ML estimates for real and hypothetical materials.

Calculations on the junction between AlAs₀.₇₅Sb₀.₂₅ and Si₀.₃₁₂₅Ge₀.₆₈₇₅ (substrate: Si(001)) with ML-HSE06 + spin-orbit coupling (remark: this method failed a lab check) yield a valence band discontinuity ΔE_v (positive if higher in the first layer) of -0.39 eV. Calculations on the junction between MgS₀.₇₅Se₀.₁₂₅Te₀.₁₂₅ and Hg₀.₅Zn₀.₄₃₇₅Cd₀.₀₆₂₅S (substrate: GaAs(110)) with ML-HSE06 + spin-orbit coupling (remark: this method failed a lab check) yield a valence band discontinuity ΔE_v (positive if higher in the first layer) of -0.22 eV. Calculations on the junction between InAs and In₀.₃₁₂₅Ga₀.₆₈₇₅Sb (substrate: InP(001)) with ML-HSE06 + spin-orbit coupling (remark: this method failed a lab check) yield a valence band discontinuity ΔE_v (positive if higher in the first layer) of -0.83 eV. Calculations on the junction between In₀.₁₈₇₅Ga₀.₈₁₂₅As₀.₅P₀.₅ and AlP (substrate: GaP(110)) with ML-HSE06 + spin-orbit coupling (remark: this method failed a lab check) yield a valence band discontinuity ΔE_v (positive if higher in the first layer) of 1.14 eV. Calculations on CdO/Al0.5625Ga0.4375N on AlN(0001) with ML-HSE06 + spin-orbit coupling (remark: this method failed a lab check) yield a valence band discontinuity ΔE_v (positive if higher in the first layer) of 0.89 eV. Calculations on the junction between GaAs and MgS₀.₈₇₅Se₀.₁₂₅ (substrate: Al₀.₈₇₅Ga₀.₁₂₅As(001)) with ML-HSE06 + spin-orbit coupling (remark: this method failed a lab check) yield a valence band discontinuity ΔE_v (positive if higher in the first layer) of 2.36 eV. Calculations on ZnS0.125Te0.875/Cd0.875Mg0.125S0.4375Se0.5625 on ZnTe(110) with ML-HSE06 + spin-orbit coupling (remark: this method failed a lab check) yield a valence band discontinuity ΔE_v (positive if higher in the first layer) of 1.00 eV. Calculations on CdS0.125Se0.875/Hg0.5Cd0.5S on In0.25Ga0.75Sb(001) with ML-HSE06 + spin-orbit coupling (remark: this method failed a lab check) yield a valence band discontinuity ΔE_v (positive if higher in the first layer) of -0.03 eV.